Task: estimate the ML-r²SCAN result for Rh1 Ti3 (I4/mmm).
Answer: E_f -0.4 eV per atom

Q: What does ML-r²SCAN give for ScInCo2P4 (P4/mmm)?
A: The intrinsic resistivity at 300 K is 32 μΩ cm.